Estimated by a model fitted to DFT

ML-estimated r²SCAN+rVV10 run on CoAl(111) [Pm-3m] grown on GeTe(11-20) [R3m] (remark: this method failed a lab check: work of separation) finished: work of separation = 3.06 J/m²
ML-estimated r²SCAN+rVV10 run on TaGe2(10-11) [P6222] grown on NdN(100) [Fm-3m] (remark: this method failed a lab check: work of separation) finished: work of separation = 1.91 J/m²
ML-estimated r²SCAN+rVV10 run on In(001) [I4/mmm] grown on HfSi2(021) [Cmcm] finished: work of separation = 1.3 J/m²
ML-estimated r²SCAN+rVV10 run on ScB12(100) [Fm-3m] grown on WO3(001) [P4/nmm] (remark: this method failed a lab check: work of separation) finished: work of separation = 1.56 J/m²
ML-estimated r²SCAN+rVV10 run on MgSiAs2(001) [I-42d] grown on CdSe(110) [F-43m] finished: work of separation = 0.88 J/m²
ML-estimated r²SCAN+rVV10 run on Pm-3m CoGa(110) on Im-3m Fe(100) finished: work of separation = 3.82 J/m²
ML-estimated r²SCAN+rVV10 run on ZrB2(0001) [P6/mmm] grown on LaRu2(100) [Fd-3m] finished: work of separation = 4.98 J/m²
ML-estimated r²SCAN+rVV10 run on SrNbO3(010) [Pnma] grown on In(101) [I4/mmm] finished: work of separation = 1.16 J/m²
ML-estimated r²SCAN+rVV10 run on TaB(010) [Cmcm] grown on K2UO4(001) [I4/mmm] (remark: this method failed a lab check: work of separation) finished: work of separation = 0.57 J/m²
ML-estimated r²SCAN+rVV10 run on TaN(10-11) [P-6m2] grown on BaTiO3(010) [Amm2] (remark: this method failed a lab check: work of separation) finished: work of separation = 2.9 J/m²
ML-estimated r²SCAN+rVV10 run on Ta3AlC2(0001) [P63/mmc] grown on Ag2SeO4(001) [Fddd] (remark: this method failed a lab check: work of separation) finished: work of separation = 5.46 J/m²
ML-estimated r²SCAN+rVV10 run on P-6m2 MoC(10-11) on Immm Na2PtO2(011) (remark: this method failed a lab check: work of separation) finished: work of separation = 0.8 J/m²
ML-estimated r²SCAN+rVV10 run on interface between Ti(0001) and Ru-terminated caesium chloride-structured RuSi(111) (remark: this method has passed no lab check, and failed one on pairs that react) finished: work of separation = 5.08 J/m²
ML-estimated r²SCAN+rVV10 run on RbAlF4(001) [P4/mbm] grown on GaF3(01-12) [R-3c] finished: work of separation = 0.22 J/m²
ML-estimated r²SCAN+rVV10 run on Pnma Bi2S3(100) on Fm-3m K2PtCl6(110) finished: work of separation = 0.16 J/m²
ML-estimated r²SCAN+rVV10 run on Pnma Sb2S3(101) on Fm-3m NaCl(100) finished: work of separation = 0.2 J/m²
ML-estimated r²SCAN+rVV10 run on P63/mcm Ti5Si3(10-10) on Pnma Pd3B(010) finished: work of separation = 4.02 J/m²
ML-estimated r²SCAN+rVV10 run on Pm-3m Sr3SnO(110) on P-3m1 Ni2In3(01-11) finished: work of separation = 1.08 J/m²
ML-estimated r²SCAN+rVV10 run on MgB2(0001) [P6/mmm] grown on Tl(10-11) [P63/mmc] finished: work of separation = 1.75 J/m²
ML-estimated r²SCAN+rVV10 run on interface between Ga(010) and scheelite-structured CaMoO4(001) (remark: this method failed a lab check: a work of adhesion's change between two substrates) finished: work of separation = 0.52 J/m²
ML-estimated r²SCAN+rVV10 run on PdCu3(110) [Pm-3m] grown on Dy(0001) [P63/mmc] finished: work of separation = 3.65 J/m²
ML-estimated r²SCAN+rVV10 run on SiO2(10-10) [P3221] grown on HfS2(0001) [P-3m1] finished: work of separation = 0.8 J/m²
ML-estimated r²SCAN+rVV10 run on BaCu2O2(001) [I41/amd] grown on Zn3P2(001) [P42/nmc] finished: work of separation = 1.28 J/m²
ML-estimated r²SCAN+rVV10 run on Ti3AlC2(0001) [P63/mmc] grown on Ru5Si3(010) [Pbam] finished: work of separation = 5.1 J/m²